{"formula": "Al7Ge2P7", "sg": "C2/c", "case": "(201) surface, from the bulk band edges", "xc": "ML-HSE06", "ionization energy [eV]": 5.38}
{"formula": "PtF₄(010) surface", "sg": "Fdd2", "case": "from the bulk band edges", "xc": "ML-r2SCAN", "ionization energy [eV]": 9.85}
{"formula": "HfPO₄(100) surface", "sg": "Pbcm", "case": "from the bulk band edges", "xc": "ML-HSE06", "ionization energy [eV]": 7.69}
{"formula": "FeCuCOCl₄(001) surface", "sg": "P-1", "case": "from the bulk band edges", "xc": "ML-HSE06", "ionization energy [eV]": 7.41}
{"formula": "CdGeO₃(001) surface", "sg": "C2/c", "case": "from the bulk band edges", "xc": "ML-HSE06", "ionization energy [eV]": 7.81}
{"formula": "MgLi₅NaTe₄(101) surface", "sg": "P2₁/m", "case": "from the bulk band edges", "xc": "ML-r2SCAN", "ionization energy [eV]": 4.76}
{"formula": "Na2HgGeSe4", "sg": "I-4", "case": "(110) surface, from the bulk band edges", "xc": "ML-r2SCAN+rVV10", "ionization energy [eV]": 5.66}
{"formula": "VSiO₃(110) surface", "sg": "C2/c", "case": "from the bulk band edges", "xc": "ML-HSE06", "ionization energy [eV]": 4.73}
{"formula": "GaN(10-10) surface", "sg": "P6₃mc", "case": "from the bulk band edges", "xc": "ML-r2SCAN", "ionization energy [eV]": 6.02}
{"formula": "Mg₃Si₆As₈(10-14) surface", "sg": "R-3m", "case": "from the bulk band edges", "xc": "ML-r2SCAN", "ionization energy [eV]": 4.78}
{"formula": "Zn₂Sb₂O₇(001) surface", "sg": "C2/m", "case": "from the bulk band edges", "xc": "ML-HSE06", "ionization energy [eV]": 8.81}
{"formula": "V₆Al₄Ba₃O₂₄(010) surface", "sg": "P-1", "case": "from the bulk band edges", "xc": "ML-r2SCAN+U", "ionization energy [eV]": 7.50}
{"formula": "Zn5Cd2P4O2", "sg": "C2/m", "case": "(010) surface, from the bulk band edges", "xc": "ML-r2SCAN+rVV10", "ionization energy [eV]": 4.54}
{"formula": "ScMgF₆(10-11) surface", "sg": "R-3", "case": "from the bulk band edges", "xc": "ML-HSE06", "ionization energy [eV]": 11.01}
{"formula": "K3Y6S2Br23", "sg": "P-6m2", "case": "(20-21) surface, from the bulk band edges", "xc": "ML-HSE06", "ionization energy [eV]": 7.31}
{"formula": "VIn₃O₇(11-20) surface", "sg": "R3m", "case": "from the bulk band edges", "xc": "ML-HSE06", "ionization energy [eV]": 8.21}
{"formula": "MnCuFrF₆(031) surface", "sg": "P-1", "case": "from the bulk band edges", "xc": "ML-r2SCAN+rVV10", "ionization energy [eV]": 6.11}
{"formula": "GaAl3As4", "sg": "P-43m", "case": "(221) surface, from the bulk band edges", "xc": "ML-HSE06", "ionization energy [eV]": 5.54}
{"formula": "Mo₂MgAg₄Te₈O₂₄(1-10) surface", "sg": "P1", "case": "from the bulk band edges", "xc": "ML-r2SCAN+U", "ionization energy [eV]": 5.86}
{"formula": "Sr3Sb4", "sg": "Fdd2", "case": "(100) surface, from the bulk band edges", "xc": "ML-HSE06", "ionization energy [eV]": 4.08}
{"formula": "Mo₄TiTaK₆O₁₈(010) surface", "sg": "Pc", "case": "from the bulk band edges", "xc": "ML-HSE06", "ionization energy [eV]": 4.47}
{"formula": "AlVO4", "sg": "P2/c", "case": "(111) surface, from the bulk band edges", "xc": "ML-r2SCAN", "ionization energy [eV]": 7.93}
{"formula": "Rb2Mo3O10", "sg": "Pnma", "case": "(011) surface, from the bulk band edges", "xc": "ML-r2SCAN", "ionization energy [eV]": 7.10}
{"formula": "NiFeInO4", "sg": "P21/m", "case": "(100) surface, from the bulk band edges", "xc": "ML-r2SCAN+U", "ionization energy [eV]": 5.99}